These calculated values have been blurred a little, so none is exact

monoclinic ZrO$_2$, diffusion of interstitial titanium, 2+ charge state
functional: approximate HSE06 hybrid DFT
remark: If the spin changes on the way, to 2 unpaired electrons, the barrier in HSE06 could be as low as 2.35 eV
migration energy (E$_m$) parallel to [1 0 1]: 2.59 eV

ZnO, gallium–vacancy complex (Ga$_{\mathrm{Zn}}$–V$_{\mathrm{O}}$)
functional: approximate HSE06 hybrid DFT
pair binding energy (positive means attraction) for neutral defects: -0.59 eV

beta-Ga$_2$O$_3$ [C2/m], carbon–iron complex (C$_{\mathrm{O}}$–Fe$_{\mathrm{Ga}}$)
functional: approximate HSE06 hybrid DFT
remark: the host may rearrange around C_O–Fe_Ga(+6); C_O–Fe_Ga(+6) may not be converged; C_O(+5) may not be converged
pair binding energy (positive means attraction) for Fermi level at the host's own trapped hole's level: 1.91 eV

hexagonal BN, boron–carbon complex (B$_{\mathrm{N}}$–C$_{\mathrm{N}}$)
functional: approximate HSE06 hybrid DFT
remark: B_N–C_N(-3) may not be converged
pair binding energy (positive means attraction) for B$_{\mathrm{N}}$ (q = -2) + C$_{\mathrm{N}}$ (q = -1) -> (B$_{\mathrm{N}}$-C$_{\mathrm{N}}$) (q = -3): -2.04 eV

HfZrO$_4$ [Pc], tantalum–yttrium complex (Ta$_{\mathrm{Hf}}$–Y$_{\mathrm{Hf}}$), chemically ordered alloy
functional: approximate HSE06 hybrid DFT
E(+1/0) - E$_{VBM}$: 0.45 eV

Si, aluminum–vacancy complex (Al$_{\mathrm{Si}}$–V$_{\mathrm{Si}}$)
functional: approximate HSE06 hybrid DFT
remark: at or just beyond a band edge in HSE06
E(-2/-3) - E$_{VBM}$: 1.37 eV

ZnSe, diffusion of interstitial hafnium, 2+ charge state
functional: approximate r2SCAN meta-GGA
E$_{mig}$ for 3D diffusion: 1.1 eV

CdTe, diffusion of interstitial oxygen, 2- charge state
functional: approximate r2SCAN meta-GGA
remark: The lowest form's or the saddle's largest moves, in the smaller cell and then in HSE06, add up to over 0.8 Å, so HSE06's value is less sure
E$_{mig}$ for 3D diffusion: 1.69 eV

corundum Al$_2$O$_3$, V$_{\mathrm{Al}}$-mediated Sc$_{\mathrm{Al}}$ diffusion, 3- charge state
functional: approximate r2SCAN meta-GGA
E$_{mig}$ for 3D diffusion: 2.84 eV

2H-WS$_2$, niobium–vacancy complex (Nb$_{\mathrm{W}}$–V$_{\mathrm{W}}$)
functional: approximate HSE06 hybrid DFT
pair binding energy (positive means attraction) for Fermi level in the middle of the gap: -0.43 eV

hexagonal La$_2$O$_3$, germanium–nitrogen complex (Ge$_{\mathrm{La}}$–N$_{\mathrm{O}}$)
functional: approximate HSE06 hybrid DFT
remark: Ge_La–N_O(+5) may not be converged
E(+5/+3) - E$_{VBM}$: 1.8 eV

HfO$_2$ [Pca2$_1$], aluminum–silicon complex (Al$_{\mathrm{Hf}}$–Si$_{\mathrm{Hf}}$)
functional: approximate HSE06 hybrid DFT
E(-1/-3) - E$_{VBM}$: 5.31 eV